Machine-learning estimates, not calculations

polar orthorhombic HfO2, complex of N on the O site and a Na atom at an interstitial site
functional: surrogate HSE06
remark: shallow levels aren't counted
ε(+4/+2) referenced to the valence band edge: 1.5 eV

4H-SiC, I atom occupying a Si site paired with a Ni interstitial
functional: ML-predicted HSE06
remark: shallow levels aren't counted
transition level above valence band (0/-1): 2.57 eV